Estimated by a model fitted to DFT

According to surrogate r2SCAN+rVV10, cubic Nb$_3$Al$_2$C(110) on rhombohedral KYS$_2$(0001) (remark: this method failed a lab check: work of separation) has a work of separation of 0.67 J/m². At the surrogate r2SCAN+rVV10 level, tetragonal ZrO$_2$(001) on cubic BaTe(100) shows a work of separation of 0.71 J/m².